Estimates, from a fitted model

# ML-estimated φ [electronvolts]; ML-estimated Debye temperature Θ_D [K]
osmium carbide (Os0.97C0.03) | 5.3 473
SrO2.97Ge0.03H4 | 4.3 392
tin europium sulfide (SnEuS2) | 3.8 233
barium magnesium oxide (BaMg3O) (Pm-3m) | 2.9 326
Na3ScAs2S8 | 5.1 246
copper arsenide (Cu0.988As0.012) | 4.7 341
molybdenum tungsten selenide (Mo0.03W0.97Se2) | 5.0 234
Nd0.04Pr0.96B5.87 | 3.0 679
Rh2SO6 | 5.6 407
CoS3Ta | 5.4 279
lanthanum strontium hydride (La0.4Sr0.6H6) | 4.0 371
Se2BaMg | 4.0 232
MnGa2 | 4.2 378
cesium magnesium fluoride (CsMgF3) | 4.0 324
S0.49Se1.51Si | 5.1 160
Ba4Li7Mg4Si4N13 | 3.3 502
zinc tin nitride (Zn1.1Sn0.9N2) | 4.6 457